Values estimated by a neural network for possibly hypothetical materials (not calculations).

When rhombohedral Mg3Al2Se6 (R-3m) is calculated with ML-DFT-r2SCAN, the bulk modulus B is 32.1 GPa.
When monoclinic Sr7SiGe9Au (Pc) is calculated with ML-DFT-r2SCAN, the bulk modulus B is 47.5 GPa.
We ran ML-DFT-PBEsol on orthorhombic Au5Ge2 (Cmcm) and found that its bulk modulus B is 114 GPa.
We ran ML-DFT-r2SCAN on orthorhombic Zr3GeN (Cmcm) and found that its bulk modulus B is 164 GPa.
When rhombohedral Cu2AuSn4 (R-3m) is calculated with ML-DFT-r2SCAN, the bulk modulus B is 80 GPa.
When orthorhombic SrCdTe2P2S3 (C2221) is calculated with ML-r²SCAN+rVV10, the bulk modulus B is 32.0 GPa.
We ran ML-DFT-r2SCAN on monoclinic Ca8Ge11OsO32 (C2/m) and found that its bulk modulus B is 152 GPa.
We ran ML-r²SCAN+rVV10 on monoclinic K2MgSnTe4 (C2) and found that its bulk modulus B is 16.7 GPa.
We ran ML-DFT-r2SCAN on monoclinic Mg2AuGe (P21/m) and found that its bulk modulus B is 71 GPa.
We ran ML-r²SCAN+rVV10 on Rb4PoF2 (Cmmm) and found that its bulk modulus B is 17.7 GPa.
When rhombohedral Ti4Ca7As6 (R-3) is calculated with ML-DFT-r2SCAN, the bulk modulus B is 53 GPa.
When monoclinic Ho2NbSi2 (P2/m) is calculated with ML-DFT-r2SCAN, the bulk modulus B is 105 GPa.
When La2Ga2Sn2TeSe8 (P-1) is calculated with ML-DFT-r2SCAN, the bulk modulus B is 30.1 GPa.
We ran ML-r²SCAN+rVV10 on As2Te2S (P-1) and found that its bulk modulus B is 16.5 GPa.
We ran ML-r²SCAN+rVV10 on K2Hf3Pd9Si3P4 (P-6) and found that its bulk modulus B is 124 GPa.
We ran ML-r²SCAN+U on Y3FeO6 (R-3) and found that its bulk modulus B is 156 GPa.
When orthorhombic CaCdWN (Imma) is calculated with ML-r²SCAN+rVV10, the bulk modulus B is 106 GPa.
When MgIr2Al (P4/mmm) is calculated with ML-DFT-r2SCAN, the bulk modulus B is 201 GPa.
When GdCo2Si2 (I4/mmm) is calculated with ML-DFT-r2SCAN, the bulk modulus B is 146 GPa.
When tetragonal NiSr6C4 (I4/mmm) is calculated with ML-DFT-r2SCAN, the bulk modulus B is 34.6 GPa.
When Ca3PBr3 (P-42m) is calculated with ML-DFT-r2SCAN, the bulk modulus B is 27.3 GPa.
When trigonal Zr3AuZn8 (P3m1) is calculated with ML-DFT-r2SCAN, the bulk modulus B is 119 GPa.
When P2O5 (I4) is calculated with ML-r²SCAN+U, the bulk modulus B is 58 GPa.
We ran ML-r²SCAN+U+rVV10 on tetragonal Cu2AlO4 (I41/a) and found that its bulk modulus B is 197 GPa.
When C5H5N2CsO4 (P-1) is calculated with ML-r²SCAN+rVV10, the bulk modulus B is 19.3 GPa.
When cubic HfCa3Rh4 (Im-3m) is calculated with ML-DFT-r2SCAN, the bulk modulus B is 103 GPa.
We ran ML-DFT-PBEsol on tetragonal Ca5Mg7Sc2Os (P4/mmm) and found that its bulk modulus B is 34.8 GPa.
We ran ML-DFT-r2SCAN on tetragonal LaReNiSi2 (I-4m2) and found that its bulk modulus B is 136 GPa.
When monoclinic SrIn2Si3O10 (P21/m) is calculated with ML-DFT-r2SCAN, the bulk modulus B is 118 GPa.
When tetragonal Sr2La2Ni3O10 (I4/mmm) is calculated with ML-DFT-r2SCAN, the bulk modulus B is 159 GPa.
When tetragonal BaCaBr2F2 (P4/nmm) is calculated with ML-r²SCAN+rVV10, the bulk modulus B is 43.3 GPa.
When tetragonal BaSr4MgSiTe4 (P4/nmm) is calculated with ML-DFT-r2SCAN, the bulk modulus B is 35.1 GPa.